A fitted model's guesses for materials that may not exist (not simulated directly):

formula & space group & system & method & activation barrier for hopping [eV] \\
\hline
MnRh & P4/mmm & Rh diffusion via vacancies, path: the easiest & ML-r2SCAN on a learned potential's paths & 2.00 \\
HfSiO4 & I41/amd & Hf migration by the vacancy mechanism, charge: 3, path: the easiest & ML-r2SCAN on a learned potential's paths & 3.43 \\